Estimated by a model fitted to DFT

tetragonal Ni₃P (100) deposited on tetragonal InGaAs₂ (100) [zincblende (110)] was studied in ML-predicted r2SCAN+rVV10 (remark: this method failed a lab check: work of separation), where its work of separation equals 1.83 J/m².
trirutile Bi₂MgO₆ (100) deposited on rhombohedral CuAlO₂ (112̄0) was studied in ML-predicted r2SCAN+rVV10, where its work of separation equals 1.68 J/m².
Within ML-predicted r2SCAN+rVV10, rhombohedral Pt₂Te₃ (0001) deposited on tetragonal Nb₄O₅ (101) is found to have a work of separation of 1.15 J/m².
tetragonal CuAlSe₂ (110) deposited on tetragonal BaTiO₃ (110) was studied in ML-predicted r2SCAN+rVV10, where its work of separation equals 1.41 J/m².
Within ML-predicted r2SCAN+rVV10, orthorhombic Pd₃Te₂ (010) deposited on cubic LuMg (110) is found to have a work of separation of 2.83 J/m².
Within ML-predicted r2SCAN+rVV10, hexagonal TiB₂ (101̄1) deposited on hexagonal Mg (101̄1) is found to have a work of separation of 2.17 J/m².
Within ML-predicted r2SCAN+rVV10, Sr (111) on RhSi (001) (FeSi type) (remark: this method has passed no lab check, and failed one on pairs that react) is found to have a work of separation of 1.97 J/m².
P-3m1 SnSe2(0001) on P-3m1 BaMg2P2(0001) was studied in ML-predicted r2SCAN+rVV10, where its work of separation equals 0.5 J/m².